Estimates, from a fitted model

For comparison, Ga2 Ni2 Sr1 (space group P4/nmm, tetragonal) has an ML-estimated Debye temperature θ_D of 290 K.
For comparison, Fe<sub>0.7</sub>Ir<sub>0.3</sub> has an ML-estimated C_11 of 271 GPa.
For comparison, Co1 K2 Se8 Sn3 has an ML-estimated band gap E_g of 1.21 electron volts.
For comparison, Pd<sub>1.8</sub>Pt<sub>0.2</sub>WN<sub>4</sub> (C2/c, monoclinic) has an ML-estimated band gap E_g of 1.10 electron volts.